Formula  Symmetry  Functional  Refractive index
RbP₄N₇  Pnma, #62  ML-DFT-HSE06  1.9
double perovskite WZnCa₂O₆  -  ML-HSE06, of the electrons alone, at long wavelengths  2.1
Y₂S₃ (yttrium(III) sulfide)  Fddd, #70  ML-r2SCAN and r2SCAN+rVV10  2.3
In₂HfTm₂Sr₂O₁₀  P31c, #159  ML-DFT-r2SCAN  2.0
AlCa₆Sb₅  P6₃/mcm, #193  ML-DFT-r2SCAN  3.1
Cd₂FeP₂O₈  P1̄, #2  ML-DFT-HSE06  1.7
SnBeSb₂  I4̄2d, #122  ML-r2SCAN and r2SCAN+rVV10  3.8
TiMgLi₂S₄  P1, #1  ML-DFT-r2SCAN  2.2
Nb₂MgSrO₇  P1̄, #2  ML-DFT-HSE06  2.0
MgSrCaSeO₆  F4̄3m, #216  ML-DFT-r2SCAN  1.9
MnPbCdS₃  Pnma, #62  ML-DFT-HSE06  2.7
HfZrO₄  Cmmm, #65  ML-DFT-r2SCAN  2.1
In₅AsP₄  P2₁, #4  ML-r2SCAN and r2SCAN+rVV10  3.2
AgCuFe2Se4  I-4  ML-DFT-r2SCAN  3.6
Cd₃MgTe₄  I4̄2m, #121  ML-DFT-r2SCAN  2.6
KNb2CoF12  P21/c  ML-DFT-HSE06  1.49